Output of a DFT surrogate (not calculations):

We ran ML-r²SCAN on a learned potential's paths on O vacancy migration in N1 O1 Sc2 in P312 (path: the easiest) and found that its migration barrier is 2.96 eV.
When Ti2C in P-3m1 is calculated with ML-r²SCAN, the plasma frequency is 3.16 eV.
We ran ML-r²SCAN with HSE06 band edges on C at the P position (CP) in Eu1 Na5 P4 Ta1 in Cc (at the allowed chemical potentials that minimize its formation energy) (remark: further charges may be stable) and found that its formation energy with Fermi level in mid gap is 2.15 eV.
We ran ML-r²SCAN on TiCoIrPt in Pmmm and found that its plasma frequency is 4.24 eV.
When Au1 Ca2 In2 Pt1 in C2/m is calculated with ML-r²SCAN, the energy of formation is -0.81 eV/atom.
We ran ML-r²SCAN+rVV10 with HSE06 band edges on Zn(0001) deposited on Sc2O3(110) and found that its electron barrier is 2.10 eV.
We ran ML-r²SCAN+rVV10 on amorphous In48Zn27Sn25 oxide (remark: a learned potential made the glass) and found that its formation energy is -1.72 eV/atom.
When Se-As-Ge-S glass (28 at.% As, 23 at.% Ge and 8 at.% S, balance Se) is calculated with ML-r²SCAN (remark: a learned potential made the glass), the static dielectric constant is 10.8.
When Te-Ga-Si-As glass (19 at.% Ga, 15 at.% Si and 13 at.% As, balance Te) is calculated with an ML model of a learned potential, the density is 4.75 g/cm³.
We ran an ML model of a dielectric-dependent hybrid+SOC on PbHf0.75Sn0.25O3/PbTiO3 on SrTiO3(001) (remark: this method failed a lab check) and found that its electron barrier from the first layer into the second is -0.40 eV.
When Lu4 Sc3 U1(112) surface in Pmmm is calculated with ML-r²SCAN, the work function is 3.55 eV.
We ran ML-r²SCAN and r²SCAN+rVV10 on Lu1 O6 Pa1 Ra2 in Fm-3m and found that its electronic permittivity is 4.14.
We ran ML-r²SCAN+rVV10 with HSE06 band edges on Bi2S3(100) with a PbS(110) overlayer and found that its valence offset (film less substrate) is 1.50 eV.
We ran ML-r²SCAN on Sc and Ni on each other's sites in Sc6Ni23P in Fm-3m (charge: 0) and found that its energy to exchange two nearby atoms is 1.71 eV.
When Au1 Nd1 O2(01-18) surface in R-3m is calculated with ML-r²SCAN (remark: 4f levels left out), the ionization energy is 4.78 eV.
We ran ML-r²SCAN with HSE06's shift on Si-Hf-O glass (cation ratio Si:Hf = 80:20) (remark: a learned potential made the glass; this method failed a lab check) and found that its predicted Tauc gap is 6.43 eV.
When Co1 Ge1 Mn4 in P4_2/mmc is calculated with ML-r²SCAN, the shear modulus is 62 GPa.
When glassy Cu-B-Zr-Mo (32 at.% B, 26 at.% Zr and 4 at.% Mo, balance Cu) is calculated with ML-r²SCAN (remark: a learned potential made the glass), the density is 7.10 g/cm³.
When O4 Pd1 Rb1 Sc1 in P2_1/m is calculated with ML-r²SCAN, the mean electron mass is 2.36 m_e.
When gallium magnesium oxide glass (Mg/(Ga+Mg) = 0.48) is calculated with ML-r²SCAN (remark: a learned potential made the glass), the formation energy is -2.47 eV/atom.
We ran ML-r²SCAN on Ga7 Nd1 O18 Sr6 in C222_1 and found that its energy of formation is -2.65 eV/atom.
When a (100) slab of cerium(IV) germanate (CeGeO4) in I4_1/amd is calculated with ML-r²SCAN, the surface energy is 0.74 J/m2.
When aluminum hafnium strontium yttrium oxide glass (Hf/(Al+Hf+Sr+Y) = 0.25, Sr/(Al+Hf+Sr+Y) = 0.11, Y/(Al+Hf+Sr+Y) = 0.09) is calculated with ML-r²SCAN with HSE06's shift (remark: a learned potential made the glass; this method failed a lab check), the predicted Tauc gap is 5.78 eV.
When lead gallium hafnium oxide glass (Ga/(Pb+Ga+Hf) = 0.37, Hf/(Pb+Ga+Hf) = 0.14) is calculated with ML-r²SCAN+rVV10 (remark: a learned potential made the glass), the density is 7.54 g/cm³.